Approximate values from a learned model for known or invented materials (not calculations)

Calculations on Ca6 Co5 Rh1 (space group C2/c, #15) with ML-r2SCAN yield a Drude plasma frequency of 1.9 eV.

Calculations on the AlPSb (56.25% Sb)–SiGe (68.75% Ge) heterointerface on a (001) Si substrate with ML-HSE06+SOC (remark: this method failed a lab check) yield a VBO (AlP0.4375Sb0.5625 − Si0.3125Ge0.6875) of -0.2 eV.

Calculations on Cu1 Ir1 Mg2 (011) (space group P2_1/m, #11) with ML-r2SCAN yield an E_ads(O) from r2SCAN of -0.9 eV.

With ML-r2SCAN, we obtain for Ca1 O8 P2 Ta1 (space group C2/m, #12) a predicted band-gap energy of 0.9 eV.

With ML-r²SCAN+rVV10, we obtain for AsSeCl (space group Pnma) (at 300 K) an isotopically pure κ_ph of 1.5 W/m-K.

Calculations on an Ir3Ti gate on a-HfO2, interfacial oxygen 4.5 nm⁻² with ML-r2SCAN (remark: a learned potential made the glass) yield a work per unit area to separate the interface without relaxation of 3.4 J/m².

Calculations on Ge and Y on each other's sites in Y6Ge5 (space group Ibam) (charge: 0) with ML-r2SCAN yield an E_f (close antisite pair) of 4.1 eV.

With ML-r²SCAN+rVV10, we obtain for Sr22.6Ta15.7O61.8 glass (remark: a learned potential made the glass) an energy of formation ΔE_f of -3.2 eV per atom.